# Predictions of a model fitted to DFT for real and hypothetical materials

formula	theory	dens. [g cm⁻³]
melt-quenched amorphous silicon aluminum lanthanum oxynitride (Al/(Si+Al+La) = 0.11, La/(Si+Al+La) = 0.09, N/(N+O) = 0.38)	an ML model of a learned potential	3.1
melt-quenched amorphous Sb<sub>0.22</sub>Se<sub>0.31</sub>S<sub>0.47</sub>	an ML model of a learned potential	3.9